# Predictions of a model fitted to DFT for possibly hypothetical materials

formula & method & remark & result \\
\hline
interface of CdMgTe (62.5% Cd) with MgTe on CdTe(001) & ML-HSE06 + spin-orbit coupling & this method failed a lab check & conduction band lineup (MgTe measured from Cd$_{0.625}$Mg$_{0.375}$Te) 0.68 eV \\
YAlO$_3$(100) (orthorhombic perovskite type) covered by Tl(0001) & ML-r²SCAN+rVV10 & this method failed a lab check & work of separation 0.61 J/m^2 \\